Estimated by a model fitted to DFT

formula; functional; work of interfacial separation [J m⁻²]
P63/mmc Dy(10-10) on Cmcm NiB(010); surrogate r2SCAN+rVV10; 3.27
ZrN(100) grown on LuPd(100); surrogate r2SCAN+rVV10; 3.37
CaBr₂(010) grown on GaP(110); surrogate r2SCAN+rVV10; 0.33
Pt₃Si(101̄) grown on RhTe(101̄0); surrogate r2SCAN+rVV10; 1.87
Ti₅Se₄(110) grown on Ni₃Si(100); surrogate r2SCAN+rVV10; 2.48
Fm-3m Pd(100) on Fm-3m Al(100); surrogate r2SCAN+rVV10; 5.56
F-43m CuI(110) on P3221 SiO2(10-11); surrogate r2SCAN+rVV10; 0.75
In(001) grown on Sr₃SnO(100); surrogate r2SCAN+rVV10; 1.19